Output of a DFT surrogate for materials that may not exist (not calculations):

With ML-DFT (r2SCAN), we obtain for Al$_{3}$Zn$_{44}$CuSiSn$_{3}$ (P6$_{3}$/mmc) an average sound speed v$_{avg}$ of 2.3 km s⁻¹.
Calculations on ZnHf$_{3}$ (I4/mmm) with ML-DFT (r2SCAN) yield an average sound speed v$_{avg}$ of 2.3 km s⁻¹.
Calculations on Sm$_{2}$SrK$_{7}$B$_{15}$O$_{30}$ (R32) with ML-DFT (r2SCAN) yield an average sound speed v$_{avg}$ of 2.7 km s⁻¹.
Calculations on Hf6AuSe3S2 (C2/m) with ML-DFT (r2SCAN) yield an average sound speed v$_{avg}$ of 2.5 km s⁻¹.
Calculations on Bi$_{4}$Er$_{4}$Eu$_{3}$ (Pmmm) with ML-DFT (r2SCAN) yield an average sound speed v$_{avg}$ of 1.9 km s⁻¹.
Calculations on Pm3Co4 (Immm) with ML-DFT (r2SCAN) yield an average sound speed v$_{avg}$ of 2.1 km s⁻¹.
With ML-DFT (r2SCAN), we obtain for AgAsC (P2$_{1}$) an average sound speed v$_{avg}$ of 1.9 km s⁻¹.
With ML-DFT (r2SCAN), we obtain for Co$_{15}$Nb$_{10}$Sc$_{4}$Hf$_{6}$ (C2/m) an average sound speed v$_{avg}$ of 3.0 km s⁻¹.
With ML-DFT (r2SCAN), we obtain for CaY3Si8Sn4Sb12Ir4 (P4/mmm) an average sound speed v$_{avg}$ of 2.9 km s⁻¹.
With ML-r2SCAN+rVV10, we obtain for Bi$_{2}$SeTe$_{2}$ (R$\bar{3}$m) an average sound speed v$_{avg}$ of 1.7 km s⁻¹.
With ML-DFT (r2SCAN), we obtain for BaGe$_{4}$O$_{4}$ (I4/mcm) an average sound speed v$_{avg}$ of 2.5 km s⁻¹.
Calculations on Pd$_{5}$Sc$_{6}$Y$_{4}$La$_{6}$Sr$_{4}$ (C2/m) with ML-DFT (r2SCAN) yield an average sound speed v$_{avg}$ of 2.0 km s⁻¹.
With ML-DFT (r2SCAN), we obtain for Rh$_{4}$MnMg$_{3}$ (Pmmm) an average sound speed v$_{avg}$ of 3.4 km s⁻¹.
Calculations on Pt$_{3}$Pd$_{4}$Ni$_{2}$Fe$_{6}$Sc (P$\bar{1}$) with ML-DFT (r2SCAN) yield an average sound speed v$_{avg}$ of 2.6 km s⁻¹.
With ML-DFT (r2SCAN), we obtain for InAuNb$_{4}$Si$_{2}$ (P$\bar{6}$m2) an average sound speed v$_{avg}$ of 3.2 km s⁻¹.
With ML-DFT (r2SCAN), we obtain for Ca$_{5}$Sr$_{5}$Ba$_{2}$ (C2/m) an average sound speed v$_{avg}$ of 1.7 km s⁻¹.
Calculations on AlCaSrAsO$_{6}$ (Cm) with ML-DFT (r2SCAN) yield an average sound speed v$_{avg}$ of 5.3 km s⁻¹.
With ML-r2SCAN+rVV10, we obtain for MgGa2Se4 (I-42m) an average sound speed v$_{avg}$ of 2.4 km s⁻¹.
With ML-DFT (r2SCAN), we obtain for Cr$_{3}$Mo$_{2}$V (Cmmm) an average sound speed v$_{avg}$ of 3.9 km s⁻¹.
With ML-DFT (r2SCAN), we obtain for GaDy$_{2}$ (P31m) an average sound speed v$_{avg}$ of 2.1 km s⁻¹.
With ML-DFT (r2SCAN), we obtain for Mn$_{2}$VB$_{4}$ (Immm) an average sound speed v$_{avg}$ of 6.7 km s⁻¹.
Calculations on GaC$_{4}$SeCl$_{9}$O$_{4}$F$_{4}$ (P$\bar{1}$) with ML-DFT (r2SCAN) yield an average sound speed v$_{avg}$ of 1.6 km s⁻¹.
Calculations on Pt$_{3}$Ir$_{2}$InTiSr (P4/mmm) with ML-DFT (r2SCAN) yield an average sound speed v$_{avg}$ of 2.3 km s⁻¹.
With ML-DFT (r2SCAN), we obtain for Sr6Gd6Zn4In3Pd8 (P4/mbm) an average sound speed v$_{avg}$ of 1.9 km s⁻¹.
Calculations on Ba$_{2}$Ni$_{6}$B$_{3}$Pt (P6/mmm) with ML-DFT (r2SCAN) yield an average sound speed v$_{avg}$ of 2.7 km s⁻¹.
With ML-DFT (r2SCAN), we obtain for monoclinic AlSO4F (C2/c) an average sound speed v$_{avg}$ of 4.8 km s⁻¹.
With ML-DFT (r2SCAN), we obtain for Al$_{3}$Ni$_{5}$ (Cmmm) an average sound speed v$_{avg}$ of 4.0 km s⁻¹.
With ML-DFT (r2SCAN), we obtain for Co$_{2}$GaHf$_{3}$ (P4/mmm) an average sound speed v$_{avg}$ of 2.7 km s⁻¹.
Calculations on AlIn$_{3}$Ag$_{4}$Sr$_{2}$ (P$\bar{4}$m2) with ML-DFT (r2SCAN) yield an average sound speed v$_{avg}$ of 1.7 km s⁻¹.
Calculations on CrWY$_{2}$ (Immm) with ML-DFT (r2SCAN) yield an average sound speed v$_{avg}$ of 2.5 km s⁻¹.
Calculations on Ca$_{3}$Sr (Fm$\bar{3}$m) with ML-DFT (r2SCAN) yield an average sound speed v$_{avg}$ of 2.3 km s⁻¹.
Calculations on Rh2Si (P-62m) with ML-DFT (r2SCAN) yield an average sound speed v$_{avg}$ of 3.1 km s⁻¹.